Estimates, from a fitted model

The room-temperature ML-estimated room-temperature thermal conductivity for BaNiAsF is approximately 5.5 W/(m K).
The room-temperature ML-estimated room-temperature thermal conductivity for cubic Co21B6Se2 (Fm-3m, no. 225) is approximately 7.1 W/(m K).
The room-temperature ML-estimated room-temperature thermal conductivity for RbMn2V2SbO10 is approximately 2.19 W/(m K).